However they are worded, all statements below give machine-learned estimates of the named method's results, not calculations or measurements. Some random noise has been added.

Q: What is the ML-predicted DFT (r2SCAN) work of adhesion (energy per area to part the interface into relaxed surfaces, leaving the impurity where the energy is lower) for the Sc(0001)-on-VB(111) (CrB type) interface carrying H at an areal density of 2.3 nm^-2 (remark: not checked against measurements)? A: 3.5 J m-2.
Modelling Te on O's site next to Y on Ge's site in alpha-quartz GeO2 (P3121) with ML-predicted hybrid DFT (HSE06), one finds that the binding energy (positive if they attract) (between neutral defects) is about 1.9 eV.
If you need the work of separation (relaxed, with the impurity staying on whichever surface gives the lower energy) for Al(001) on HfSi₂(111) (C49 type) with 9.2 atoms/nm² of S between them (remark: this method has passed no lab check, and failed one on pairs that react), ML-predicted r²SCAN+rVV10 gives 1.1 J m-2.
Within ML-predicted DFT (r2SCAN), the relaxed interfacial work of separation for Pd(001) in contact with BaO-terminated BaTiO₃(001) (cubic perovskite type) across an interface containing Mn at 12.6 atoms per nm² (remark: not checked against measurements) comes to 1.33 J m-2.
If you need the impurity-modified work of separation for Sb(0001)/LaOBr(001) (matlockite type) with Mn at an areal density of 2.9 nm^-2 between film and substrate (remark: not checked against measurements), ML-predicted DFT (r2SCAN) gives 0.0 J m-2.
ML-predicted DFT (r2SCAN) predicts the segregation energy per atom (most stable interface position minus a position inside the semiconductor) for Hf at an interstitial site at the interface of Si(110) with an overlayer of NiB (remark: an idealized interface) to be -2.86 eV.
According to ML-predicted hybrid DFT (HSE06), the pair binding energy for a single vanadium adatom as a nearest neighbour of substitutional Li on the Mo site in single-layer MoSe₂ (remark: all defects neutral) equals 5.0 eV.
In this work, the interfacial segregation energy for the TaV₂/Si(110) heterointerface hosting an extra Nb atom between lattice sites (remark: an idealized interface) at the ML-predicted DFT (r2SCAN) level is -2.7 eV.
With ML-predicted hybrid DFT (HSE06), the binding energy (positive if they attract) (between neutral defects) for interstitial Ta paired with interstitial Fe in cubic yttria (Ia-3) is 2.1 eV.
The ML-predicted r²SCAN+rVV10 data give the relaxed work of separation (impurity left on the energetically preferred surface) for the Au(001)/SiO₂(101) (α-cristobalite structure) junction incorporating 2.4e14 atoms/cm² of C (remark: this method failed a lab check: a work of adhesion's change between two substrates) as about 0.29 J m-2.
As for Dy₀.₉Si₀.₁O₁.₅₅ on SiGe(100) with a substitutional Sb atom at the interface (remark: an idealized interface; a learned potential made the glass), the bulk-to-interface transfer energy (dopant energy at the best interface site minus that in the semiconductor) with ML-predicted DFT (r2SCAN) comes out at about -0.4 eV.
In the ML-predicted hybrid DFT (HSE06) description of F on P's site next to Si on In's site in zinc-blende InP (F-43m), the binding energy of the complex (neutral defects, energy cost of separating the pair) is 0.4 eV.
